Predictions of a model fitted to DFT for real and hypothetical materials (not simulated directly)

| compound | theory | remark | interfacial work of separation [J/m2] |
|---|---|---|---|
| bilayer PdCl2 | ML-r2SCAN+rVV10 | this method failed a lab check | 0.258 |
| bilayer MgPTe3 | ML-r2SCAN+rVV10 | this method failed a lab check | 0.247 |
| bilayer InOF | ML-r2SCAN+rVV10 | this method failed a lab check | 0.380 |
| bilayer Pb2Sb2S5 | ML-r2SCAN+rVV10 | this method failed a lab check | 0.297 |